Surrogate-model predictions

- C (Fd-3m), As on C's site next to interstitial Cl: ML-estimated HSE06 (remark: shallow levels aren't counted) (+2/+1) thermodynamic transition level above the valence band edge 1.66 eV
- monoclinic HfO2 (P21/c), Mo on Hf's site next to interstitial O: ML-predicted HSE06 pair binding energy (positive = bound) for Fermi energy at the conduction band edge -0.38 eV
- zircon-type hafnium silicate, nearest-neighbor P$_{O}$–La$_{Hf}$ pair: ML-HSE06 pair binding energy (positive = bound) for La$_{Hf}$′ + P$_{O}^{•••}$ ⇌ (La$_{Hf}$–P$_{O}$)$^{••}$ 1.58 eV
- alpha-quartz SiO2 (P3221), As on Si's site next to interstitial C: ML-predicted HSE06 (remark: shallow levels aren't counted) (+3/+2) thermodynamic transition level above the valence band edge 0.64 eV
- ZrSiO4 (I41/amd), Y on Zr's site next to interstitial Na: ML-estimated HSE06 (remark: shallow levels aren't counted) (+1/0) thermodynamic transition level below the conduction band edge 6.41 eV
- hexagonal lanthanum oxide, diffusion of the Re$_{La}$-Va$_{La}$ complex, 2- charge state: surrogate r²SCAN migration barrier 2.4 eV
- cubic Y2O3 (Ia-3), Sn on Y's site next to a vacancy of O: ML-estimated HSE06 pair binding energy (positive = bound) for Sn$_{Y}^{•}$ + Va$_{O}^{•}$ ⇌ (Sn$_{Y}$–Va$_{O}$)$^{••}$ 0.21 eV
- rutile germanium dioxide, Cr hopping between interstitial positions, 1+ charge state: ML-r²SCAN migration barrier 0.58 eV
- AlN (aluminum nitride), nearest-neighbor Ge$_{Al}$–As$_{N}$ pair: surrogate HSE06 pair binding energy (positive = bound) for neutral pair from neutral constituents 0.91 eV
- monoclinic zirconia (P2$_{1}$/c), nearest-neighbor Li$_{i}$–Nb$_{Zr}$ pair: ML-HSE06 pair binding energy (positive = bound) for Nb$_{Zr}^{×}$ + Li$_{i}^{•}$ ⇌ (Nb$_{Zr}$–Li$_{i}$)$^{•}$ 0.17 eV
- zinc-blende ZnS, N hopping between interstitial positions, neutral charge state: ML-r²SCAN migration barrier 1.49 eV
- Si$_{2}$N$_{2}$O (disilicon dinitride oxide) (Cmc2$_{1}$), nearest-neighbor Cu$_{i}$–Hf$_{Si}$ pair: ML-HSE06 pair binding energy (positive = bound) for Fermi energy at mid-gap 0.45 eV
- CaF$_{2}$ (calcium fluoride) (Fm$\bar{3}$m), nearest-neighbor Cr$_{i}$–Y$_{Ca}$ pair: ML-HSE06 (remark: shallow levels aren't counted) (0/-1) thermodynamic transition level above the valence band edge 9.15 eV
- β-gallium oxide, nearest-neighbor Mo$_{Ga}$–Al$_{Ga}$ pair: ML-predicted HSE06 pair binding energy (positive = bound) for Al$_{Ga}^{×}$ + Mo$_{Ga}^{•}$ ⇌ (Al$_{Ga}$–Mo$_{Ga}$)$^{•}$ -0.02 eV
- Ge (germanium), nearest-neighbor Be$_{i}$–Te$_{Ge}$ pair: ML-HSE06 pair binding energy (positive = bound) for Te$_{Ge}^{••}$ + Be$_{i}^{×}$ ⇌ (Te$_{Ge}$–Be$_{i}$)$^{••}$ 0.56 eV
- zinc-blende SiGe (F$\bar{4}$3m), nearest-neighbor Ta$_{Ge}$–Sn$_{Ge}$ pair, ordered alloy: surrogate HSE06 pair binding energy (positive = bound) for Fermi energy at mid-gap 0.03 eV
- InP (indium phosphide), nearest-neighbor Co$_{i}$–Sn$_{In}$ pair: estimated HSE06 (remark: shallow levels aren't counted) (+2/+1) thermodynamic transition level below the conduction band edge 0.06 eV
- zinc-blende CdTe (F-43m), Al on Cd's site next to a vacancy of Cd: ML-HSE06 pair binding energy (positive = bound) for Al$_{Cd}^{•}$ + Va$_{Cd}$′′ ⇌ (Al$_{Cd}$–Va$_{Cd}$)′ 0.65 eV
- BeO (P63mc), Ti migration by the interstitial mechanism, wurtzite, charge 0: surrogate r²SCAN migration barrier 1.18 eV
- tetragonal SrTiO3 (I4/mcm), P on Ti's site next to W on Sr's site: ML-HSE06 pair binding energy (positive = bound) for Fermi level at the host's own trapped hole's level 0.36 eV
- 2H-WSe2 (P63/mmc), Mg on W's site next to interstitial Cu: surrogate HSE06 (remark: shallow levels aren't counted) (-1/-2) thermodynamic transition level above the valence band edge 0.74 eV
- HfZrO$_{4}$ (HZO) (Pc), nearest-neighbor Y$_{Zr}$–Ti$_{Zr}$ pair, ordered alloy: ML-estimated HSE06 pair binding energy (positive = bound) for Fermi energy at the conduction band edge -0.28 eV
- 3C-silicon carbide (F$\bar{4}$3m), nearest-neighbor Ge$_{Si}$–Al$_{Si}$ pair: estimated HSE06 pair binding energy (positive = bound) for Al$_{Si}$′ + Ge$_{Si}^{×}$ ⇌ (Al$_{Si}$–Ge$_{Si}$)′ -0.07 eV
- ceria (CeO$_{2}$) (Fm$\bar{3}$m), nearest-neighbor Re$_{Ce}$–Al$_{Ce}$ pair: ML-estimated HSE06 (remark: shallow levels aren't counted) (+3/+2) thermodynamic transition level above the valence band edge 0.61 eV
- alpha-alumina (R$\bar{3}$c), nearest-neighbor I$_{O}$–F$_{O}$ pair: surrogate HSE06 pair binding energy (positive = bound) for F$_{O}^{•}$ + I$_{O}^{•}$ ⇌ (F$_{O}$–I$_{O}$)$^{••}$ 0 eV
- Si (silicon), nearest-neighbor Si$_{i}$–Co$_{i}$ pair: surrogate HSE06 pair binding energy (positive = bound) for Fermi energy at the valence band edge -0.28 eV
- ordered crystalline IGZO, B hopping between interstitial positions, 1+ charge state: ML-predicted HSE06 migration barrier 1.37 eV
- hexagonal boron nitride, nearest-neighbor Mn$_{i}$–Ge$_{B}$ pair: estimated HSE06 (remark: shallow levels aren't counted) (-1/-2) thermodynamic transition level above the valence band edge 5.53 eV
- ZnO (zinc oxide), nearest-neighbor Sn$_{Zn}$–C$_{O}$ pair: surrogate HSE06 pair binding energy (positive = bound) for neutral pair from neutral constituents 2.46 eV
- wurtzite GaN (P63mc), I on N's site next to Sc on Ga's site: ML-estimated HSE06 (remark: shallow levels aren't counted) (+2/0) thermodynamic transition level above the valence band edge 2.91 eV
- β-Si3N4 (P63/m), S on N's site next to interstitial N: estimated HSE06 pair binding energy (positive = bound) for S$_{N}^{•}$ + N$_{i}^{×}$ ⇌ (S$_{N}$–N$_{i}$)$^{•}$ 0.08 eV
- GaAs (gallium arsenide), nearest-neighbor Cu$_{Ga}$–Ag$_{Ga}$ pair: ML-HSE06 (remark: shallow levels aren't counted) (-1/-2) thermodynamic transition level above the valence band edge 0.43 eV